At the ML-HSE06 + SOC level, In0.5625Al0.4375As0.75Sb0.25/In0.6875Al0.3125As0.875P0.125 on InP(110) (remark: this method failed a lab check) shows a conduction-band offset (In0.6875Al0.3125As0.875P0.125 minus In0.5625Al0.4375As0.75Sb0.25) of -0.20 eV.